Formula  Functional  Remark  Result
Al–La–Hf–O glass (17 at.% Al, 14.7 at.% La, 6.9 at.% Hf and 61.4 at.% O)  ML-r2SCAN+rVV10  a learned potential made the glass  density 5.7 g/cm³
a-Hf0.6Ti0.4O2 on a ML MoS2 substrate  ML-r2SCAN with hybrid band edges  a learned potential made the glass; this method failed a lab check  electron barrier 1.3 eV